| crystal | symmetry | functional | F_vib(50 K) [meV per atom] |
|---|---|---|---|
| rhombohedral BeCdTe2 | R3m | ML-r²SCAN+rVV10 | 31.9 |
| rhombohedral MgGa3Co3PdF24 | R-3 | ML-r²SCAN+U | 58.2 |
| K2Zn3(SiO3)4 | C2/c | ML-r²SCAN | 81.4 |
| rhombohedral Dy3ON | R-3 | ML-r²SCAN | 40.7 |
| tetragonal Ag3Ga2InSe6 | I-4 | ML-r²SCAN | 22.6 |
| cubic Rh4SnS8 | F-43m | ML-r²SCAN | 45.1 |
| orthorhombic La2Tb2Y6Te15 | Fddd | ML-r²SCAN+rVV10 | 18.1 |
| MgGa3Co4Te12 | P1 | ML-r²SCAN | 24.8 |
| cubic Zn2IrSn | Fm-3m | ML-r²SCAN | 21.9 |
| triclinic YSc3(BO3)4 | P-1 | ML-r²SCAN | 98.5 |
| monoclinic RbK5F6 | C2/m | ML-r²SCAN | 29.3 |
| monoclinic PTeSe3 | P2_1/c | ML-r²SCAN+rVV10 | 29.1 |
| cubic Ho3Cu3Bi4 | I-43d | ML-r²SCAN | 18.6 |
| rhombohedral strontium digermanide | R-3m | ML-r²SCAN | 25.4 |
| tetragonal Sr4Au2O | I4/mmm | ML-r²SCAN | 18.2 |
| orthorhombic YGaTiO5 | Pbam | ML-r²SCAN | 69.9 |
| double perovskite LiNd2IrO6 | - | ML-r²SCAN | 61.2 |
| BaCaCuBi2 | Cmc21 | ML-r²SCAN+rVV10 | 16.6 |
| tetragonal RbHg(ON)2I | P-4 | ML-r²SCAN+rVV10 | 61.8 |
| monoclinic ordered K2LiAl0.5In0.5N2 | Cm | ML-r²SCAN+rVV10 | 54.8 |
| hexagonal RbCa(GeO3)F | P-6m2 | ML-r²SCAN | 56.1 |
| monoclinic C14H14MnN2O5Te2 | C2/c | ML-r²SCAN+rVV10 | 192.4 |
| monoclinic Na3LuSc3Cl15 | Cm | ML-r²SCAN+rVV10 | 30.6 |
| monoclinic BeGaAlO4 | C2 | ML-r²SCAN | 91.8 |